1. tetragonal VCu2O2 [No. 141], zirconium-for-vanadium substitution, in the growth regime where the defect forms most readily: ML-r2SCAN with HSE06 band edges (remark: further charges may be stable) energy of formation for net charge -1 with the electron chemical potential at the VBM 3.58 eV